# Predictions of a model fitted to DFT for possibly hypothetical materials

- CaLa(NO4)F2 [Cc]: ML-r²SCAN volume 13 Å³ per atom
- strontium nickel germanide Sr₈NiGe₂ [C2/m, monoclinic]: ML-r²SCAN resistivity times mean free path along worst axis 105 ×10⁻¹⁶ Ω m²